# Neural-network predictions for possibly hypothetical materials (not simulated directly)

- melt-quenched amorphous AlInON (34.1 at.% Al, 7.5 at.% In, 50.2 at.% O and 8.2 at.% N): ML-DFT-r2SCAN (remark: a learned potential made the glass) static dielectric constant 10.2
- melt-quenched amorphous tantalum tellurium aluminum oxide (Te/(Ta+Te+Al) = 0.27, Al/(Ta+Te+Al) = 0.18): ML-DFT-r2SCAN (remark: a learned potential made the glass) static dielectric constant 16.0
- a-Mo-Na-Al (30 at.% Na and 19 at.% Al, balance Mo): ML-DFT-r2SCAN (remark: a learned potential made the glass) ΔE_form 0.30 eV per atom
- orthorhombic Ca2PdCuIn4 [No. 38]: ML-DFT-r2SCAN intraband plasma frequency 4.59 eV
- amorphous SiO2/HfO2 gate stack with 3.6×10¹⁴ cations/cm² in its 50% Nb–50% La oxide dipole layer: ML-DFT-r2SCAN (remark: a learned potential made the glass; this method failed a lab check; the HfO2 is largely crystalline) threshold voltage shift -0.374 V
- MnTiSiO5 [Cmcm]: ML-r2SCAN+U bulk elastic modulus 155 GPa
- melt-quenched amorphous ZrHfMgON (17.8 at.% Zr, 13.5 at.% Hf, 4.3 at.% Mg, 60 at.% O and 4.5 at.% N): ML-r2SCAN with HSE06's shift (remark: a learned potential made the glass; this method failed a lab check) predicted Tauc-plot optical bandgap 4.32 eV
- monoclinic Y5AuTe5 [No. 12], (131)-oriented surface: ML-r2SCAN+rVV10 work function φ 3.38 eV
- orthorhombic lanthanum orthophosphate [No. 19]: ML-DFT-r2SCAN elastic shear modulus 47.2 GPa
- Cu3Au(111) on ZrSiO4(100) (zircon structure): ML-r2SCAN+rVV10 (remark: this method failed a lab check) interface separation energy 0.78 J/m2
- melt-quenched amorphous Se-As-Te (35 at.% As and 20 at.% Te, balance Se): ML-r2SCAN+rVV10 (remark: a learned potential made the glass) ΔE_form 0.02 eV per atom
- amorphous As6Si6Sb49S39: ML-r2SCAN+D3 (remark: a learned potential made the glass) predicted gap without tail states 1.35 eV
- monoclinic CaY2F8 [No. 12]: ML-DFT-r2SCAN ε_s 9.5
- amorphous Ge39Ni29Al32: ML-r2SCAN with HSE06's shift (remark: a learned potential made the glass; this method failed a lab check) predicted Tauc-plot optical bandgap 2.07 eV
- BeTe(001) with a RhSn overlayer: ML-DFT-r2SCAN interfacial energy per unit area (γ_int) 0.94 J/m2
- orthorhombic TmAu [No. 62]: ML-DFT-r2SCAN resistivity ρ at 300 K 34.9 micro-ohm cm